ML-r²SCAN predicts that trigonal Ba5Ge3Hg6Pd10Sb [#156] has a bulk resistivity at room temperature of 67 uOhm cm.